Approximate values from a learned model for possibly hypothetical materials (not calculations):

[ML-r2SCAN+rVV10] P63/mmc ZrNi3(10-11) on P-3m1 Ge2Sb2Te5(0001) (remark: this method failed a lab check): work per unit area to separate the interface into two free surfaces = 2.20 J m⁻²
[ML-r2SCAN+rVV10 with HSE06 band edges] I4/mcm Co2B(101) on Pbcm PbO(100) (remark: this method failed a lab check): φ_Bn = 0.67 eV
[ML-r²SCAN] LaMg2Pt [#63], (010)-oriented surface: γ_surf = 0.92 J m⁻²
[ML-r2SCAN+rVV10] Pd2Si(10-10) (P-62m)/HfZrO4(001) (P-1) [baddeleyite (001)] interface (remark: this method failed a lab check): work per unit area to separate the interface into two free surfaces = 1.45 J m⁻²
[ML-HSE] I16Mg3Mn4Pb [#143]: predicted energy band gap = 3.34 eV
[ML-HSE06 on a learned potential's paths] Mn4NbO24Ta7 [#1], manganese interstitial migration, ion charge: 2, path: the easiest: barrier height for migration = 1.71 eV
[ML-r2SCAN+rVV10] bilayer Al2Se5 (remark: this method failed a lab check): energy per unit area required to separate the layers = 0.269 J m⁻²
[ML-r²SCAN] N2PRb [#122]: ΔE_f = -0.70 eV atom⁻¹